Rough figures, taken from calculations and perturbed at random

Q: What does approximate HSE06 give for a C–Hf defect pair (CO–HfAl) in alpha-aluminium oxide (remark: C_O–Hf_Al(+5) may not be converged; C_O–Hf_Al(+4) may not be converged; the host may rearrange around C_O–Hf_Al(+4); the host may rearrange around C_O–Hf_Al(+5))?
A: The (5+/4+) transition level above the valence band is 1.16 eV.

Task: estimate the approximate HSE06 result for Nb on Hf's site next to interstitial N in monoclinic HfO2 (P21/c) (remark: Nb_Hf–N_i can rearrange into a lower defect; N_i can rearrange into a lower defect).
Answer: binding energy (Fermi energy at mid-gap, energy cost of separating the pair) 0.57 eV

Task: estimate the approximate HSE06 result for F on C's site next to Mg on Si's site in 4H-SiC (P63mc).
Answer: binding energy ((F_C-Mg_Si) (q = +1) formed from F_C (q = +3) + Mg_Si (q = -2), energy cost of separating the pair) 4.1 eV

Task: estimate the approximate HSE06 result for C on Ga's site next to interstitial F in wurtzite GaN (P63mc) (remark: C_Ga–F_i can rearrange into a lower defect; F_i can rearrange into a lower defect).
Answer: binding energy ((C_Ga-Fᵢ) (q = 0) formed from C_Ga (q = +1) + Fᵢ (q = -1), energy cost of separating the pair) 1.39 eV

Task: estimate the approximate HSE06 result for interstitial S (Sᵢ) diffusion in monoclinic zirconium oxide (P2₁/c) (q=+2).
Answer: E_m in the (1 0 0) plane 2.49 eV